Neural-network predictions for known or invented materials (not simulated directly)

Mg2Ca3Sr2 (space group Cmmm) | ML-r²SCAN | plasma frequency: 3.62 eV
Ru15Tl4Al3Ti8 (space group P422) | ML-r²SCAN | plasma frequency: 3.26 eV
TiSi (space group Pnma) | ML-r²SCAN, from the Fermi surface | mean plasma energy ħω_p: 2.46 eV
Ti6ZnPd2Ru4Pt (space group I-4m2) | ML-r²SCAN | plasma frequency: 2.82 eV
Bi2AlSc6 (space group P-62m) | ML-r²SCAN | plasma frequency: 1.76 eV
Sc4IrC2Bi (space group P6mm) | ML-r²SCAN | plasma frequency: 4.16 eV
Ag14AuGa (space group Amm2) | ML-r²SCAN | plasma frequency: 6.79 eV
IrLaP (space group I41md) | ML-r²SCAN | plasma frequency: 3.09 eV
ZnGd2Zr2 (space group C2/c) | ML-r²SCAN | plasma frequency: 2.03 eV
U4Ni2InGe4 (space group C2/m) | ML-r²SCAN | plasma frequency: 1.31 eV
Rh2Pt9Zn4Y (space group P-42m) | ML-r²SCAN | plasma frequency: 3.54 eV
Ga2Zn2NiY (space group P-3m1) | ML-r²SCAN | plasma frequency: 5.15 eV
Ir3ZnTa2ZrY5 (space group Cm) | ML-r²SCAN | plasma frequency: 2.34 eV
MnTiAs2 (space group P4/nmm) | ML-r²SCAN | plasma frequency: 3.52 eV
Ga3MgBa (space group Cmcm) | ML-r²SCAN | plasma frequency: 3.85 eV
Cu2PtPd2Mn2 (space group C2/m) | ML-r²SCAN | plasma frequency: 3.58 eV